Surrogate-model predictions for real and hypothetical materials:

Within ML-r²SCAN+U, with HSE06's ε∞, Ga2BAs3O12 [P63/m] is found to have a static dielectric constant of 7.1. Within ML-DFT (r2SCAN), HgZnSe2 [Cm] is found to have a static dielectric constant of 16.3. Within ML-hybrid DFT (HSE06), ScTiIO6 [P312] is found to have a static dielectric constant of 36.7. Within ML-DFT (r2SCAN), Hf4AlCo2CuSn4 [P1] is found to have a static dielectric constant of 27.0. Within ML-DFT (r2SCAN), Zr2Ru3Sb2 [R3m] is found to have a static dielectric constant of 43.5. Ga2RuS7 [P21] was studied in ML-r²SCAN and r²SCAN+rVV10, where its static dielectric constant equals 10.4. Cu2GaAlO4 [P-3m1] was studied in ML-DFT (r2SCAN), where its static dielectric constant equals 9.3. PtSnSe3 [C2/m] was studied in ML-r²SCAN and r²SCAN+rVV10, where its static dielectric constant equals 11.5.